{"compound": "K₂MnAs₂S₆(010) surface", "space_group": "P2₁/c", "method": "ML-r²SCAN+rVV10", "E_surf [J/m²]": 0.32}
{"compound": "ordered Mg₀.₂₅Cd₀.₇₅Te", "space_group": "P-43m", "method": "ML-r2SCAN", "orientation-averaged linear expansion coefficient α(300 K) [10⁻⁶/K]": 5.5}
{"compound": "bilayer Zr2AsTe2", "method": "ML-r²SCAN+rVV10", "remark": "this method failed a lab check", "reversible work of separation per unit interface area [J/m²]": 0.359}
{"compound": "MgHf₄Te₈", "space_group": "R-3m", "method": "ML-r²SCAN+rVV10", "formation energy from the elements [eV per atom]": -0.94}